Surrogate-model predictions

compound; functional; remark; work of separation [J/m²]
copper(111) with a NiMnSb(111) overlayer; ML-estimated r2SCAN+rVV10; -; 2.84
P4/nmm ZrS(001) on P6/mmm CoSn(0001); ML-estimated r2SCAN+rVV10; -; 1.92
Na2HgO2(001) with an yttrium pyrogermanate (001) overlayer; ML-estimated r2SCAN+rVV10; -; 0.88
P-6m2 TaN(10-10) on I4/mmm Ba4As2O(110); ML-estimated r2SCAN+rVV10; this method failed a lab check: work of separation; 0.71